Q: What does ML-r2SCAN+rVV10 give for monoclinic La6NaAs3Se2 (C2/m)?
A: The plasma frequency ω_p is 2.5 eV.

Task: estimate the ML-r2SCAN result for orthorhombic Gd2HfAl5Rh (Cmm2).
Answer: estimated band-gap energy 0.0 eV

Task: estimate the ML-r2SCAN+rVV10 result for bilayer WIrTe4 (remark: this method failed a lab check).
Answer: work of separation 0.39 J/m²

Q: What does ML-HSE06 give for a-Se-Sb-Ge-Te (22 at.% Sb, 15 at.% Ge and 11 at.% Te, balance Se) (remark: a learned potential made the glass)?
A: The estimated energy gap excluding band tails is 2.0 eV.

Q: What does ML-r2SCAN give for cubic Sc6In2N (Fm-3m)?
A: The estimated band-gap energy is 0.0 eV.

Q: What does ML-r2SCAN+rVV10 with HSE06 band edges give for 1L PbI2 contacted by TaSe2 (remark: this method failed a lab check)?
A: The Schottky barrier Φ_n is 1.4 eV.

Q: What does ML-r2SCAN with HSE06 band edges give for Ta5As4 on Si(001) (remark: this method failed a lab check)?
A: The Schottky barrier Φ_n is 0.5 eV.

Q: What does ML-r2SCAN with HSE06 band edges give for TaPt2 on F-terminated diamond(110) (remark: this method failed a lab check)?
A: The Schottky barrier Φ_n is 0.8 eV.

Task: estimate the ML-HSE06+D3 result for rhombohedral PtIn2Te5 (R-3m).
Answer: estimated band-gap energy 0.0 eV

Task: estimate the ML-r2SCAN+rVV10 result for 1L ZrS2 contacted by Au (100).
Answer: unrelaxed W_sep 0.7 J/m²

Task: estimate the ML-r2SCAN result for amorphous aluminum silicon tantalum oxide (Al0.52Si0.26Ta0.22O1.85) (remark: a learned potential made the glass).
Answer: form. energy -3.0 eV/atom

Task: estimate the ML-HSE06 result for amorphous Ge24As6Se70 (remark: a learned potential made the glass).
Answer: estimated energy gap excluding band tails 2.4 eV

Task: estimate the ML-HSE06 with spin–orbit coupling result for InAs0.9375Sb0.0625/Al0.75Ga0.25As0.25Sb0.75 on InP(001) (remark: this method failed a lab check).
Answer: valence-band offset (InAs0.9375Sb0.0625 minus Al0.75Ga0.25As0.25Sb0.75) -0.1 eV

Q: What does ML-r2SCAN give for a neutral O vacancy in triclinic ordered NbSi0.5Ge0.5O4 (P1) (O-rich growth conditions)?
A: The E_f is 5.0 eV.

Q: What does ML-r2SCAN with HSE06's shift give for a-Si-Ge-S (22 at.% Ge and 13 at.% S, balance Si) (remark: a learned potential made the glass; this method failed a lab check)?
A: The estimated Tauc gap energy E_T is 1.1 eV.

Q: What does ML-HSE06 give for cubic Rb2LiYbF6 (Fm-3m)?
A: The estimated band-gap energy is 6.3 eV.